Formula	Symmetry	System	Theory	Remark	Result
orthorhombic ZnBeTe2	Pna2_1	-	ML-r2SCANh	-	heat of formation -0.55 eV/atom
Zr2Pd/AlGaSb2(110)	-	-	ML-DFT-r2SCAN	-	interfacial energy 0.06 J/m²
trigonal Sb2Te	P-3m1	(0001) facet	ML-r2SCAN+rVV10	-	electron work function 4.44 eV
tetragonal MnNi7As2	I4/mmm	-	ML-DFT-r2SCAN	-	ħω_p 3.64 eV
trigonal Cu2AlGaO4	P-3m1	(10-10) facet	ML-r2SCAN+rVV10	-	ionization energy 4.98 eV
crystalline OsW gate electrode on a-HfO2	-	-	ML-DFT-r2SCAN	a learned potential made the glass; this method failed a lab check	effective work function (EWF) 4.30 eV
amorphous GeSbSe (atomic ratio Ge:Sb:Se = 49:19:32)	-	-	ML-DFT-r2SCAN	a learned potential made the glass	zero-frequency dielectric constant 25.2
Ni(111) on TeO2(101) (paratellurite structure)	-	-	ML-r2SCAN+rVV10	this method failed a lab check	W_sep 1.16 J/m²
amorphous GeAsTeSe (atomic ratio Ge:As:Te:Se = 16:13:46:25)	-	-	an ML model of a learned potential	-	mass density 4.90 g cm⁻³
Ca5Ru2In	I4/mcm	-	ML-DFT-r2SCAN	-	heat of formation -0.16 eV/atom
In0.3125Al0.6875N/Al0.5Ga0.5N on AlN(0001)	-	-	ML-HSE06 + spin-orbit coupling	this method failed a lab check	CBO (Al0.5Ga0.5N relative to In0.3125Al0.6875N) 0.95 eV
triclinic C2H8N4O6Zn	P-1	-	ML-r2SCAN+rVV10	-	G 9.5 GPa